Neural-network predictions for known or invented materials:

Within ML-r2SCAN meta-GGA, Ba4Sr4Zn2Ga [No. 99] is found to have a predicted band-gap energy of 0.00 eV.

a film of TaNi3(001) (Pmmn) on InGaZnO4(11-20) (R3m) was studied in ML-r²SCAN+rVV10 with HSE06 band edges (remark: this method failed a lab check), where its n-type Schottky barrier height equals 0.04 eV.